Machine-learning estimates, not calculations

When R-3c Ga$_{2}$O$_{3}$ (10-11)/Fm-3m LaN (100) is calculated with ML-r2SCAN+rVV10, the work of separation is 1.75 J/m².

When P4$_{2}$/nmc ZrO$_{2}$ (100)/F-43m BeS (100) is calculated with ML-r2SCAN+rVV10, the work of separation is 1.51 J/m².

When Fm-3m LuS (100)/P4mm BaTiO$_{3}$ (100) is calculated with ML-r2SCAN+rVV10 (remark: this method failed a lab check: work of separation), the work of separation is 1.81 J/m².

When Im-3m Mo (100)/F-43m InSb (110) is calculated with ML-r2SCAN+rVV10 (remark: this method failed a lab check: work of separation), the work of separation is 2.59 J/m².